| crystal | space group | system | method | ΔH_sol (elemental solute reference) [eV] |
|---|---|---|---|---|
| Pd | I4/mmm, #139 | dilute Mo impurity | ML-r²SCAN | -0.8 |